crystal, space group, system, functional, result
AlB₁₂H₁₂, P1̄, -, ML-HSE06, estimated band-gap energy 2.45 eV
PbLa₂Br₂(112̄0) slab, P3̄m1, -, ML-r²SCAN+rVV10, surface energy σ 0.57 J/m²
Al₄GeO₇(2 3 0) slab, Pmn2₁, from the bulk band edges, ML-HSE06, valence band maximum below the vacuum level 7.74 eV
LaSiCuSb₂, P4/nmm, -, ML-r2SCAN, elastic shear modulus 31.7 GPa